Surrogate-model predictions for known or invented materials:

Calculations on SrRa3Si8O8N8 (space group P1) with ML-r2SCAN meta-GGA (remark: without LO-TO splitting) yield a highest zone-center phonon frequency of 1109 cm-1.
With ML-r2SCAN+rVV10, we obtain for NbV7O20 (space group P4/n) (remark: without LO-TO splitting) a highest zone-center phonon frequency of 1057 cm-1.